Estimates, from a fitted model

# ML-estimated longitudinal sound velocity [km·s⁻¹]; ML-estimated total thermal conductivity [W/(m K)]
Al2GeO4(OLi)2: 7.4 5.7
NdDyPt₃: 3.80 13
Hf₂ZrS₆: 3.78 5.4
Cs₃V₄In₃GeS₁₄: 3.58 0.9
Cu₃SbTe₄: 3.54 6.0
Nd₁₀O₁₉: 5.5 4.2
Ti4VS7: 6.1 2.4
Mg₂RhN: 6.5 31
ZrN₂: 8.7 27
Tm₂Mo₂O₇: 6.2 3.5
Ru₃Si: 6.4 19
Sr₂Nb₂SeO₁₀: 5.3 1.6
CuTbTe₂: 3.45 1.2
LaNi₄As₂: 5.0 8
ordered K₀.₂₅Rb₀.₇₅F: 3.63 1.6
SnIrIn: 4.02 14
Sr0.2Pb0.8Se: 3.37 0.9
I4/mmm HoRh2P2: 5.5 21
Al₂(FeSn)₃: 5.0 5.2
Cu2Ga0.04Ge0.96Se3: 3.61 1.6
I-42d Cu0.57Ag0.43InTe2: 3.39 1.9
AlOFe: 7.6 8
K8Zn16.9Cu1.1Sb28: 3.43 1.3
TaAsO4: 4.63 2.3
NaNbRh₄W₂O₁₅: 6.2 4.1
P4/mmm MnCo₃Si₄: 7.5 6.3
TmAsO: 4.35 6.4